These calculated values have been blurred a little, so none is exact

crystal  symmetry  case  method  remark  result
silicon  -  As on Si's site next to Pt on Si's site  approximate HSE06  -  binding energy (positive if they attract) (As_Si(+1) + Pt_Si(-1) → As_Si–Pt_Si(0)) 0.54 eV
bixbyite Y2O3  -  Si on the Y sublattice in the first coordination shell of a single N atom replacing O  approximate HSE06  -  stabilization energy of the pair in N_O(+2) + Si_Y(+1) → N_O–Si_Y(+3) 1.01 eV
monoclinic Ga2O3  -  nearest-neighbour pair of Zr substituting for Ga and one N atom in place of a host O atom  approximate HSE06  N_O–Zr_Ga(+5) may not be converged; the host may rearrange around N_O–Zr_Ga(+5)  +5/+2 thermodynamic level below the CBM 3.95 eV
sapphire (Al2O3)  -  La on Al's site next to a vacancy of O  approximate HSE06  -  binding energy (positive if they attract) (La_Al(0) + v_O(0) → La_Al–v_O(0)) 0.97 eV
wurtzite GaN  -  extra, interstitial H atom paired with an extra, interstitial N atom  approximate HSE06  -  Fermi-level-dependent binding energy at mid-gap 1.26 eV
4H-SiC  -  nearest-neighbor pair of interstitial oxygen and magnesium substituting for silicon  approximate HSE06  -  transition level above valence band (0/-1) 1.17 eV
ZnSe  F-43m  diffusing S interstitials in the 0 charge state, zinc-blende  approximate r2SCAN  -  migration barrier (in all three dimensions) 0.03 eV
β-Si3N4  -  Al on Si's site next to Si on N's site  approximate HSE06  -  energy of the +2/0 transition below the conduction band bottom 4.13 eV
C  Fd-3m  extra C atom between lattice sites as a nearest neighbour of S substituting for C  approximate HSE06  -  pair binding energy (S_C(+2) + C_i(0) → S_C–C_i(+2)) 1.04 eV
monoclinic HfO2  -  N at an O site paired with a missing O atom  approximate HSE06  the host may rearrange around N_O–v_O(+7); N_O–v_O(+7) may not be converged; N_O–v_O(+6) may not be converged  transition level above valence band (+7/+6) 0.29 eV
α-quartz SiO2  -  B on Si's site next to Ge on Si's site  approximate HSE06  the host may rearrange around B_Si–Ge_Si(-3); some electrons of B_Si–Ge_Si(-3) may be the host's own; B_Si–Ge_Si(-3) may not be converged  -1/-3 ionization level above the VBM 7.56 eV
Ge  Fd-3m  interstitial Hf atoms with charge +2, diamond-cubic, unpaired electrons: 2  approximate r2SCAN  -  kinetic barrier to long-range diffusion (in all three dimensions) 1.71 eV
TiO2  P42/mnm  Sb_int, q = +5, rutile  approximate r2SCAN  r2SCAN's barrier changed by -0.58 eV from the smaller supercell to the larger, so it may not be converged in the cell's size  diffusion barrier (within the (0 0 1) plane) 1.5 eV
wurtzite AlN  -  Ga occupying one Al site and the N vacancy on neighbouring sites  approximate HSE06  -  defect-pair binding energy for Ga_Al(0) + v_N(-2) → Ga_Al–v_N(-2) 1.38 eV
In0.5Ga0.5As, with In and Ga in alternate (001) planes (the real alloy is mostly random)  -  S at an As site next to Zn in place of one Ga atom  approximate HSE06  -  charge-neutral pair binding energy 0.69 eV
zinc-blende InP  -  substitutional O on the P site in the first coordination shell of the Be_In substitutional defect  approximate HSE06  -  pair binding energy (Be_In(-1) + O_P(+1) → Be_In–O_P(0)) 0.47 eV
hexagonal La2O3  -  interstitial Cu atom in the +2 charge state, unpaired electrons: 1  approximate HSE06  The lowest form's or the saddle's largest moves, in the smaller cell and then in HSE06, add up to over 0.8 Å, so HSE06's value is less sure  migration energy (within the (0 0 1) plane) 0.11 eV
BN  P63/mmc  Au_i(-1), hexagonal  approximate r2SCAN  -  energy barrier for diffusion (excluding formation) (within the (0 0 1) plane) 0.14 eV
fcc Ag  -  Si_Ag + V_Ag complex  approximate r2SCAN  -  migration barrier (in all three dimensions) 0.46 eV
AlAs  F-43m  W interstitial with charge 0, zinc-blende  approximate HSE06  At the highest saddle the closed shell isn't the lowest electronic state; If the spin changes on the way, to 2 unpaired electrons, the barrier in r2SCAN could be as low as 2.65 eV  migration barrier (in all three dimensions) 2.67 eV
Hf0.5Zr0.5O2 in hafnia's polar orthorhombic form, with Hf and Zr in alternate (001) planes  -  Sc on Hf's site next to a vacancy of O  approximate HSE06  -  CBM-referenced depth of ε(-1/-2) 0.46 eV
2H-WSe2  P63/mmc  N atom occupying a Se site next to a N atom occupying a Se site  approximate HSE06  N_Se–N_Se(-1) has its parts in two layers  defect-pair binding energy for N_Se(-1) + N_Se(0) → N_Se–N_Se(-1) 0.26 eV
zinc-blende GaAs  F-43m  complex of substitutional C on the As sublattice and a Mg atom occupying a Ga site  approximate HSE06  -  neutral complex dissociation energy -0.55 eV
zinc-blende GaP  F-43m  N_P-V_P pair  approximate HSE06  N_P–v_P(-3) can rearrange into a lower defect; N_P–v_P can rearrange into a lower defect  ε(-1/-3) measured down from the conduction band edge 0.46 eV
Si2N2O  Cmc21  C-on-N substitution next to the N monovacancy  approximate HSE06  C_N–v_N(+1) can rearrange into a lower defect; C_N–v_N can rearrange into a lower defect  ε(+2/+1) referenced to the valence band edge 0.53 eV
hafnon, HfSiO4  -  C_O–V_O complex in charge state -2  approximate r2SCAN  At the highest saddle the closed shell isn't the lowest electronic state  migration barrier (along [0 1 0]) 4.28 eV
InGaZnO4  P2/m  missing Ga atom beside substitutional Zn on the Ga sublattice, an ordered alloy  approximate HSE06  Zn_Ga–v_Ga(+1) can rearrange into a lower defect; the host may rearrange around Zn_Ga–v_Ga(+1); the host may rearrange around Zn_Ga–v_Ga(0)  +1/0 charge-state transition energy above the VBM 0.62 eV
monoclinic ZrO2  -  complex of Hf on the Zr site and Sc substituting for Zr  approximate HSE06  -  ε(0/-1) referenced to the valence band edge 0.4 eV
zinc-blende SiGe  -  P-on-Ge substitution next to an interstitial O atom, an ordered alloy  approximate HSE06  -  thermodynamic +1/-1 level above the valence band 0.98 eV
rock-salt MgO  -  Mg-site Li with an adjacent Mg vacancy with charge -3  approximate HSE06  The guest and the vacancy have formal charges of one sign, so they may repel, and be kept together only by the definition  migration enthalpy (in all three dimensions) 1.21 eV
quartz-type GeO2  -  vacant Ge site beside P on the Ge site  approximate HSE06  the host may rearrange around P_Ge–v_Ge(+1); the host may rearrange around P_Ge–v_Ge(0); P_Ge–v_Ge can rearrange into a lower defect  E_C − ε(+1/0) 2.45 eV
bulk 2H-MoS2  -  Ni_int in the 0 charge state  approximate r2SCAN  -  migration barrier (within the (0 0 1) plane) 1.52 eV